# Surrogate-model predictions for known or invented materials (not calculations)

With ML-r2SCAN+rVV10, we obtain for triclinic SnW4Re2Se8 in P-1, #2 (remark: without LO-TO splitting) a top optical phonon of 299 cm-1.
Calculations on vanadium ditelluride/single-layer platinum disulfide with ML-r2SCAN+rVV10 yield a unrelaxed work of separation of 0.3 J/m².
Calculations on trigonal ScB3S6 in P31c, #159 with ML-GW (G₀W₀@r2SCAN) yield a predicted band gap of 3.1 eV.
Calculations on rhodium incorporated on the tin sublattice in tetragonal MgBeSn2As4 in I-4, #82 with ML-r2SCAN+rVV10 with HSE06 band edges (remark: further charges may be stable) yield a transition level above valence band (0/-1) of 0.7 eV.
With ML-r2SCAN+rVV10, we obtain for tetragonal Fr5Rb3AgBiI12 in I4mm, #107 a hole mass of 2.0 m_e.
With ML-r2SCAN with HSE06 band edges, we obtain for a native barium interstitial in orthorhombic Ba2Ga2O5 in Ima2, #46 (remark: further charges may be stable) a transition level above valence band (+1/0) of 3.1 eV.
With ML-r2SCAN+U+rVV10, we obtain for monoclinic Fe3CrO8 in C2/m, #12 a bulk modulus of 120 GPa.
With an ML model of the study of adsorption in HSE06+D4 (starting from r2SCAN's structures), we obtain for the orthorhombic Y6Fe2Cu(112) surface in Immm, #71 an adsorption energy of H by HSE06+D4 of -1.2 eV.
With ML-HSE06 on a learned potential's paths, we obtain for tellurium diffusion via vacancies in orthorhombic SrTe in Pnma, #62 (ion charge: -2, path: the easiest) a migration barrier of 1.4 eV.
Calculations on tetragonal HfGeO4 in I41md, #109 with ML-r²SCAN yield a predicted band gap of 2.6 eV.
Calculations on Pb(111) on N-ended Ta2N(0001) (ε-Fe2N structure) with ML-r2SCAN+rVV10 (remark: this method failed a lab check) yield a work of separation of 0.8 J/m².
With ML-r²SCAN, we obtain for amorphous Zn56In18Zr17Ga9 oxide (remark: a learned potential made the glass) a static dielectric constant of 16.
Calculations on fluorine incorporated on the oxygen sublattice in monoclinic In(NO3)3 in Cc, #9 with ML-DD-RSH-CAM (remark: further charges may be stable) yield a transition level above valence band (0/-1) of 5.1 eV.
With ML-r²SCAN, we obtain for monoclinic PbPdC(P2O7)2 in P21/m, #11 a predicted band gap of 1.3 eV.
With ML-r2SCAN+rVV10 with HSE06 band edges, we obtain for diiron boride (001) (I4/mcm) on LuNiSb(110) (F-43m) (remark: this method failed a lab check) an electron barrier of 0.1 eV.
Calculations on TiRuPd in Amm2 with ML-r²SCAN yield an energy of formation of -0.5 eV/atom.
With ML-HSE06, we obtain for lithium incorporated on the magnesium sublattice in orthorhombic Mg2ZnO3 in Cmc21, #36 (remark: further charges may be stable) a transition level above valence band (0/-1) of 0.9 eV.
With ML-r²SCAN, we obtain for tetragonal Mn2BeGeS4 in I-4, #82 a mean lattice thermal conductivity with one isotope of each element at 300 K by the Boltzmann equation in r2SCAN of 5 W/(m K).
Calculations on CuMgSi4O10 in P4/ncc with ML-r2SCAN+U yield an energy of formation of -2.8 eV/atom.
With ML-r²SCAN, we obtain for tetragonal Y2BeAl2O7 in P-421m, #113 a hole mass of 5 m_e.
Calculations on trigonal CuP5Pd9 in P-3m1, #164 with ML-r²SCAN yield a shear modulus of 33 GPa.
Calculations on tetragonal CoHg3In8Sn4As16 in I-4m2, #119 with ML-r2SCAN+rVV10 yield a shear modulus of 26 GPa.
Calculations on the tetragonal SrPbBr2F2(001) surface in P4mm, #99 with ML-r²SCAN yield a surface energy of 0.2 J/m2.
Calculations on RhPb2 on top of AlGaAs2(110) with ML-r²SCAN yield an interface energy of 0.6 J/m².
Calculations on trigonal Dy3TiV3NiB14 in P3m1, #156 with ML-r²SCAN yield a phonon-limited resistivity at 300 K of 24 μΩ cm.
With ML-r2SCAN+rVV10 with HSE06 band edges, we obtain for lead incorporated on the bismuth sublattice in trigonal BiI3 in P-31m, #162 (remark: further charges may be stable) a transition level above valence band (0/-1) of 0.7 eV.
Calculations on Ni4B3 on diamond(110) with ML-r2SCAN with HSE06 band edges (remark: this method failed a lab check) yield an electron barrier of 4.4 eV.
Calculations on largely disordered LaTc on amorphous HfO2 with ML-r²SCAN (remark: a learned potential made the glass) yield a unrelaxed work of separation of 3.4 J/m².
Calculations on As on Ge's site in GeO2 in P3221 with ML-HSE06 (remark: further charges may be stable) yield a transition level above valence band (+1/0) of 4.2 eV.
Calculations on the triclinic C9H10BrIO(001) surface in P-1, #2 (from the bulk band edges) with ML-HSE06 yield an ionization energy of 5.9 eV.
With an ML model of a dielectric-dependent hybrid + SOC, we obtain for AgTaO3/Ba0.5Ca0.5ZrO3 on KNbO3(001) (remark: this method failed a lab check) an electron barrier from the first layer into the second of 1.4 eV.
Calculations on Yb3Si5(10-11) (P-62m) on aluminum nitride (11-20) (P63mc) with ML-r2SCAN+rVV10 with HSE06 band edges (remark: this method failed a lab check) yield an electron barrier of 2.7 eV.